ML-r2SCAN+rVV10 gives the (110) InGa2Sb3 surface (space group Cmc21) an IP of 4.73 eV.
ML-r2SCAN predicts that the (041) surface of LaCrSi2 (space group Cmcm) has a work function Φ of 3.60 eV.
ML-r2SCAN+rVV10 with HSE06 band edges gives 1L-WSe2 in contact with HfN(100) (remark: this method failed a lab check) a Schottky barrier to the conduction band of 0.42 eV.
ML-r2SCAN+rVV10 with HSE06 band edges gives a hexagonal Co(0001) contact to Cu2HgSiS4(010) (remark: this method failed a lab check) a Schottky barrier to the conduction band of 0.51 eV.